hexagonal Rb2NpSi3O9 [P63/m] was studied in ML-r²SCAN, where its electronic contribution to the dielectric constant from r2SCAN equals 2.82.

Within ML-r2SCAN and r2SCAN+rVV10, Zn3CdCu2Se5 [P-1] is found to have an electronic contribution to the dielectric constant of 8.1.